| formula | space group | theory | result |
|---|---|---|---|
| KCs2AsF6 | Fm-3m | ML-r²SCAN | shear modulus 15.4 GPa |
| CuAl4LiO8 | Cmmm | ML-HSE06 | electronic permittivity 3.92 |